Calculated results with some random noise added

approximate HSE06 gives the Ag_Cd-V_Cd complex in zinc-blende CdTe (remark: Ag_Cd–v_Cd can rearrange into a lower defect) a binding energy (positive if they attract) (Ag_Cd(-1) + v_Cd(0) → Ag_Cd–v_Cd(-1)) of 0.45 eV. approximate HSE06 predicts that a vacant Ga site directly beside an extra F atom between lattice sites in wurtzite GaN (space group P63mc) (remark: v_Ga–F_i can rearrange into a lower defect; F_i can rearrange into a lower defect) has a binding energy of the -1 complex of 1.94 eV.